Estimates, from a fitted model

For each compound: ML-estimated hardness [GPa]; ML-estimated shear modulus [GPa]; ML-estimated Young's modulus E [GPa]
GdTa2 3.3, 41.5, 108
BaTi2Cu3S2O6 4.8, 44.9, 115